Machine-learning estimates, not calculations

diamond cubic silicon, nickel–chlorine complex (Niᵢ–Cl_Si)
functional: ML-predicted HSE06
E_bind for E_F at the CBM (isolated defects minus complex): 0.58 eV

A-lanthana, hafnium–beryllium complex (Hf_La–Be_La)
functional: ML-predicted HSE06
E_bind for Be_La (q = +1) + Hf_La (q = +1) ⇌ (Be_La–Hf_La) (q = +2) (isolated defects minus complex): 0.43 eV